Compound; Functional; Remark; Ec − EF at the interface [eV]
Sc₅Si₃/Si(110) stack, with Ga segregated at the interface; ML-r2SCAN with HSE06 band edges; this method failed a lab check; 0.30
TaRh₃/Cd₂SeTe(001) stack; ML-r2SCAN with HSE06 band edges; this method failed a lab check; 0.18
Nb₃In/GaP(110) stack; ML-r2SCAN with HSE06 band edges; this method failed a lab check; 1.14
Ti₂AlC/c-BN(110) stack; ML-r2SCAN with HSE06 band edges; this method failed a lab check; 3.23
Zr₂Rh/ZnTe(001) stack; ML-r2SCAN with HSE06 band edges; this method failed a lab check; 1.14
NiSb₂/InAlAs₂(001) stack; ML-r2SCAN with HSE06 band edges; this method failed a lab check; 0.71
HfMo₂/β-Ga₂O₃(100) stack; ML-r2SCAN with HSE06 band edges; this method failed a lab check; 0.24
YRh/BAs(110) stack; ML-r2SCAN with HSE06 band edges; this method failed a lab check; 1.43
Ti₂AlN/AlN(101̄0) stack; ML-r2SCAN with HSE06 band edges; this method failed a lab check; 2.66
Ta₃Sn/3C-SiC(110) stack; ML-r2SCAN with HSE06 band edges; this method failed a lab check; 0.35
TaN/SiGe(110) stack; ML-r2SCAN with HSE06 band edges; this method failed a lab check; 0.77
ErPt₂/diamond(111) stack; ML-r2SCAN with HSE06 band edges; "this method failed a lab check; 4f levels left out"; 4.15
PtAl₂/AlN(0001) stack; ML-r2SCAN with HSE06 band edges; this method failed a lab check; 2.85
PtIn₂/AlN(0001) stack; ML-r2SCAN with HSE06 band edges; this method failed a lab check; 2.65
Sb/diamond(100) stack; ML-r2SCAN with HSE06 band edges; this method failed a lab check; 4.36
NiSi/α-Ga₂O₃(0001) stack; ML-r2SCAN with HSE06 band edges; this method failed a lab check; 0.44
SrVO₃/GaAs(110) stack; ML-r2SCAN with HSE06 band edges; this method failed a lab check; 0.79
RuGa/β-Ga₂O₃(010) stack; ML-r2SCAN with HSE06 band edges; this method failed a lab check; 0.69
NbB/3C-SiC(100) stack; ML-r2SCAN with HSE06 band edges; this method failed a lab check; 0.49
Zr₂Co/InAlP₂(001) stack; ML-r2SCAN with HSE06 band edges; this method failed a lab check; 0.91
ScP/4H-SiC(0001) stack; ML-r2SCAN with HSE06 band edges; this method failed a lab check; 1.46
Eu on GaSb(001); ML-r2SCAN with HSE06 band edges; this method failed a lab check; 0.03
HfSn on ZnO(0001); ML-r2SCAN with HSE06 band edges; this method failed a lab check; -0.78
NbAu2 on SiGe(110); ML-r2SCAN with HSE06 band edges; this method failed a lab check; 0.71
HfRh₃/β-Ga₂O₃(001) stack; ML-r2SCAN with HSE06 band edges; this method failed a lab check; 0.24
Fe/β-Ga₂O₃(2̄01) stack; ML-r2SCAN with HSE06 band edges; this method failed a lab check; 0.32
MoAl5 on Si(110), with segregated Se; ML-r2SCAN with HSE06 band edges; this method failed a lab check; 0.34
Hf₂Au/CdTe(001) stack; ML-r2SCAN with HSE06 band edges; this method failed a lab check; 0.32
ErS/ZnO(0001̄) stack; ML-r2SCAN with HSE06 band edges; "this method failed a lab check; 4f levels left out"; 0.05
V₂H/ZnSe(001) stack; ML-r2SCAN with HSE06 band edges; this method failed a lab check; 1.12
Be₄B/Ge(100) stack; ML-r2SCAN with HSE06 band edges; this method failed a lab check; 0.51
Yb₃Ge₅/6H-SiC(0001̄) stack; ML-r2SCAN with HSE06 band edges; this method failed a lab check; 2.29